Q: What does ML-r²SCAN with HSE06 band edges give for an interstitial neodymium atom in monoclinic CaGeSiO5 (C2/c, no. 15) (under the most favorable growth conditions for the defect) (remark: further charges may be stable)?
A: The defect formation enthalpy with the Fermi energy at midgap is 5.6 eV.

Q: What does ML-r²SCAN+D3 give for a-Si7Sb13Se80 (remark: a learned potential made the glass)?
A: The estimated band gap (tail states excluded) is 1.4 eV.

Task: estimate the ML-r²SCAN result for the (001) surface of Si2O(SO4) (C2/m) (from the bulk band edges).
Answer: valence band maximum below the vacuum level 6.9 eV

Task: estimate the ML-r²SCAN+rVV10 result for ML antimonene/NiSi2(111).
Answer: unrelaxed work of adhesion 0.8 J/m^2

Q: What does ML-r²SCAN give for cubic OsBa2H6 (Fm-3m, no. 225) (remark: without LO-TO splitting)?
A: The maximum zone-center phonon frequency (no LO-TO splitting) is 1818 cm⁻¹.

Task: estimate the ML-r²SCAN with HSE06's shift result for amorphous 88.3SiO2·11.7In2O3 (remark: a learned potential made the glass; this method failed a lab check).
Answer: estimated Tauc bandgap Eg 4.7 eV

Task: estimate the ML-r²SCAN with HSE06 band edges result for RhTe2 on GaAs(001) (remark: this method failed a lab check).
Answer: n-type Schottky barrier height 0.8 eV

Q: What does ML-r²SCAN give for tetragonal Zr7Ca7BaO22 (I4_1/amd, no. 141)?
A: The average LTC at 300 K excluding isotope scattering, from r2SCAN Boltzmann transport calculations is 2.7 W/mK.

Q: What does ML-r²SCAN+rVV10 give for the (021) surface of RbF (Cmcm) (from the bulk band edges)?
A: The valence band maximum below the vacuum level is 6.2 eV.

Q: What does ML-r²SCAN+rVV10 give for the NaF(100) [Fm-3m]/Fe3Si(110) [Fm-3m] interface (remark: this method failed a lab check)?
A: The work of interfacial separation is 0.5 J/m^2.

Q: What does ML-r²SCAN+U give for tetragonal Ag2CaO4 (I4_1/a, no. 88) (remark: without LO-TO splitting)?
A: The maximum zone-center phonon frequency (no LO-TO splitting) is 610 cm⁻¹.

Q: What does ML-HSE06 with spin–orbit coupling give for the ZnMgSe (Zn content 75%)/Al0.3125Ga0.6875As0.0625P0.9375 interface on GaAs(001) (remark: this method failed a lab check)?
A: The VBM of Zn0.75Mg0.25Se relative to Al0.3125Ga0.6875As0.0625P0.9375 is -0.7 eV.

Q: What does ML-r²SCAN+rVV10 give for the (111) facet of cubic AlAuNiY (F-43m, no. 216)?
A: The γ_surf is 1.3 J/m^2.

Task: estimate the ML-r²SCAN+rVV10 with HSE06 band edges result for monolayer PtTe2 on TiTe2 (remark: this method failed a lab check).
Answer: n-type Schottky barrier height 0.8 eV

Q: What does ML-r²SCAN+U give for Li4MnHfO6 (C2)?
A: The effective mass of electrons is 4 m0.

Q: What does ML-r²SCAN give for tetragonal HfSc2PC (P4/mmm, no. 123)?
A: The shear modulus is 95 GPa.